Surrogate-model predictions

Crystal  Theory  Remark  Work of interfacial separation [J m⁻²]
hexagonal Zr5Ge3 (0001)/fcc gold (111) stack  ML-predicted r2SCAN+rVV10  -  3.4
Fm-3m CsH(100) on Fm-3m RbCl(100)  ML-predicted r2SCAN+rVV10  -  0.3
Fm-3m TaN(100) on Cmc21 WP2(010)  ML-predicted r2SCAN+rVV10  -  1.9
orthorhombic titanium digermanide (111)/tetragonal niobium arsenide (001) stack  ML-predicted r2SCAN+rVV10  -  3.5
hexagonal beryllium (0001)/trigonal CaCd2As2 (10-11) stack  ML-predicted r2SCAN+rVV10  this method failed a lab check: work of separation  0.9
tetragonal tantalum tetratelluride (100)/tetragonal Ba3In2O6 (001) stack  ML-predicted r2SCAN+rVV10  this method failed a lab check: work of separation  0.3
tetragonal zinc germanium arsenide (110)/cubic potassium bromide (110) stack  ML-predicted r2SCAN+rVV10  -  0.3
hexagonal vanadium diboride (10-12)/cubic titanium cobalt antimonide (110) stack  ML-predicted r2SCAN+rVV10  this method failed a lab check: work of separation  3.1
cubic YMg (100)/hexagonal Pd2Ge (10-10) stack  ML-predicted r2SCAN+rVV10  -  3.5
AlB2-type ytterbium disilicide (11-21)/orthorhombic silicon diselenide (110) stack  ML-predicted r2SCAN+rVV10  this method failed a lab check: work of separation  0.6
orthorhombic ruthenium diarsenide (010)/cubic gallium arsenide (111)A stack  ML-predicted r2SCAN+rVV10  -  1.3
L12 CuAu3 (111)/rhombohedral molybdenum disulfide (0001) stack  ML-predicted r2SCAN+rVV10  this method failed a lab check: work of separation  0.6
trigonal tantalum hemicarbide (10-10)/orthorhombic Ta5B6 (010) stack  ML-predicted r2SCAN+rVV10  -  6.6
cubic cadmium fluoride (111)/hexagonal barium nickelate (10-10) stack  ML-predicted r2SCAN+rVV10  -  0.6
I41/a BaWO4(001) on P4/nmm NdSF(001)  ML-predicted r2SCAN+rVV10  -  1
R-3c Ti2O3(01-12) on P-3m1 SiTe2(01-11)  ML-predicted r2SCAN+rVV10  -  1